Estimates from a network trained on simulations for real and hypothetical materials (not calculations).

compound	space group	system	functional	result
C14H28N4O18S2As2	P-1	-	ML-r²SCAN+rVV10 shifted to the HSE06 gap	onset of direct absorption at 10 per μm 5.14 eV
ZnAlCuS4	I-4	-	ML-r²SCAN	strongest infrared line 420 cm-1
Al3Ti2C4	P63/mmc	-	ML-r²SCAN	lowest plasma frequency 0.43 eV
Au2NiCo3Al6	P3	-	ML-r²SCAN	width of hyperbolic range 0.000 eV
W2BaO6	C2/m	evaluated at temperature T = 300 K	ML-r²SCAN+U	lattice thermal diffusivity 1.77 mm²/s
InScN2	Pna21	-	ML-r²SCAN	electronic polarisability 8.7 Å³ per formula unit
Ba2Au3Sn	Imm2	-	ML-r²SCAN	estimated band gap with spin-orbit coupling 0.00 eV
Hg4InTl7Ge4Br16	C2/m	-	ML-r²SCAN + SOC	conduction spin splitting 0.0 meV